Surrogate-model predictions

Crystal & Symmetry & System & Theory & Result \\
\hline
molybdenite (MoS2) & P63/mmc & As on the Mo sublattice adjacent to P at a site normally held by S & surrogate HSE06 & binding energy (positive if they attract) (Fermi level at mid-gap) 0 eV \\
germanium & - & complex of In substituting for Ge and interstitial N at nearest-neighbour separation & estimated HSE06 & binding energy of the -1 complex 0.36 eV \\
Hf0.5Zr0.5O2 in hafnia's polar orthorhombic form, with Hf and Zr in alternate (001) planes & - & first-neighbour pair formed by a single Zr vacancy and substitutional Sr on the Hf site & estimated HSE06 & fixed-charge binding energy for Sr_Hf(-2) + v_Zr(-2) → Sr_Hf–v_Zr(-4) 0.48 eV \\
4H-SiC & - & nearest-neighbour pair of the Cl-on-C substitution and a single Fe interstitial & ML-estimated HSE06 & fixed-charge binding energy (q = +4) -1.74 eV \\